Crystal  Symmetry  Functional  Birefringence (λ = 589 nm)
KVO2(NO3)2  No. 19  ML-r2SCAN shifted to the HSE06 gap  0.12
Sr2ThTe4  Pbam  ML-r2SCAN+rVV10 shifted to the HSE06 gap  0.13
RbAuThS3  No. 63  ML-r2SCAN+rVV10 shifted to the HSE06 gap  0.3
Li2Mo2O7  No. 12  ML-r2SCAN shifted to the HSE06 gap  0.12
Ge7F16  No. 9  ML-r2SCAN+rVV10 shifted to the HSE06 gap  0.03
Ba4C2Br3N4Cl  No. 12  ML-r2SCAN+rVV10 shifted to the HSE06 gap  0.19
S13H16Cl2O4  No. 2  ML-r2SCAN+rVV10 shifted to the HSE06 gap  0.23
ZrZnAs2  No. 122  ML-r2SCAN+rVV10 shifted to the HSE06 gap  0.3
Ca3Mg2Mn3HgF18  No. 2  ML-r2SCAN+U shifted to the HSE06 gap  0.03
BTaF6  C2/m  ML-r2SCAN+rVV10 shifted to the HSE06 gap  0.13
Rb4UO5  No. 87  ML-r2SCAN shifted to the HSE06 gap  0.06
C12H19NO2  Cc  ML-r2SCAN+rVV10 shifted to the HSE06 gap  0.12
Ag3CrF6  No. 148  ML-r2SCAN shifted to the HSE06 gap  0.014
Ca3FeAlZr2GeO12  I-42d  ML-r2SCAN+U shifted to the HSE06 gap  0.03
K2AgSnF8  No. 2  ML-r2SCAN+rVV10 shifted to the HSE06 gap  0.15
Sr3Co2WO9  No. 1  ML-r2SCAN+U shifted to the HSE06 gap  0.11